Machine-learning estimates, not calculations

Formula, Method, Work of separation [J/m²]
hexagonal Mg(0001)/tetragonal TiAlN2(001) [rock salt (100)] interface, surrogate r2SCAN+rVV10, 1.36
P-31c Ti6O(0001) on Pm-3m PdCu3(100), surrogate r2SCAN+rVV10, 4.75
fcc Th(110)/TaN(11-20) (P-6m2) interface, surrogate r2SCAN+rVV10, 4.06
cubic TbNiSb(110)/rhombohedral KSmS2(10-14) interface, surrogate r2SCAN+rVV10, 0.89